compound, symmetry, functional, estimated VBM–CBM gap [eV]
Rb2ScBiO4, P2/m, ML-HSE06, 2.9